{"compound": "monolayer BiOCl on Cd(10-10)", "method": "ML-r2SCAN+rVV10 with HSE06 band edges", "remark": "this method failed a lab check", "Schottky barrier height for electrons [eV]": -0.3}
{"compound": "monolayer GaSe/NiSi2 (110)", "method": "ML-r2SCAN+rVV10 with HSE06 band edges", "remark": "this method failed a lab check", "Schottky barrier height for electrons [eV]": 1.3}
{"compound": "monolayer ZrS2 on HfSiS", "method": "ML-r2SCAN+rVV10 with HSE06 band edges", "remark": "this method failed a lab check", "Schottky barrier height for electrons [eV]": 0.3}
{"compound": "monolayer ZrNCl/Pb (110)", "method": "ML-r2SCAN+rVV10 with HSE06 band edges", "remark": "this method failed a lab check", "Schottky barrier height for electrons [eV]": 0.1}
{"compound": "monolayer ZrS3 on Ir(111)", "method": "ML-r2SCAN+rVV10 with HSE06 band edges", "remark": "this method failed a lab check", "Schottky barrier height for electrons [eV]": 0.3}
{"compound": "monolayer antimonene/Cr (100)", "method": "ML-r2SCAN+rVV10 with HSE06 band edges", "remark": "this method failed a lab check", "Schottky barrier height for electrons [eV]": 1.1}
{"compound": "monolayer WS2 on As(01-12)", "method": "ML-r2SCAN+rVV10 with HSE06 band edges", "remark": "this method failed a lab check", "Schottky barrier height for electrons [eV]": 0.7}
{"compound": "monolayer MoSSe (S side down)/HfSiS", "method": "ML-r2SCAN+rVV10 with HSE06 band edges", "remark": "this method failed a lab check", "Schottky barrier height for electrons [eV]": 0.5}
{"compound": "monolayer PtSe2/Au (110)", "method": "ML-r2SCAN+rVV10 with HSE06 band edges", "remark": "this method failed a lab check", "Schottky barrier height for electrons [eV]": 0.8}
{"compound": "monolayer GaSe/NiAl (110)", "method": "ML-r2SCAN+rVV10 with HSE06 band edges", "remark": "this method failed a lab check", "Schottky barrier height for electrons [eV]": 1.0}
{"compound": "monolayer BiOCl/Au (110)", "method": "ML-r2SCAN+rVV10 with HSE06 band edges", "remark": "this method failed a lab check", "Schottky barrier height for electrons [eV]": -0.1}
{"compound": "monolayer GaTe/CoSi2 (110)", "method": "ML-r2SCAN+rVV10 with HSE06 band edges", "remark": "this method failed a lab check", "Schottky barrier height for electrons [eV]": 0.6}
{"compound": "monolayer SnSe/Os (0001)", "method": "ML-r2SCAN+rVV10 with HSE06 band edges", "remark": "this method failed a lab check", "Schottky barrier height for electrons [eV]": 0.7}
{"compound": "monolayer Bi2Se3/Nb2CS2", "method": "ML-r2SCAN+rVV10 with HSE06 band edges", "remark": "this method failed a lab check", "Schottky barrier height for electrons [eV]": 0.2}
{"compound": "monolayer PbI2 on Cr(110)", "method": "ML-r2SCAN+rVV10 with HSE06 band edges", "remark": "this method failed a lab check", "Schottky barrier height for electrons [eV]": 1.0}
{"compound": "monolayer MoSSe (S side down)/Rh (110)", "method": "ML-r2SCAN+rVV10 with HSE06 band edges", "remark": "this method failed a lab check", "Schottky barrier height for electrons [eV]": 0.7}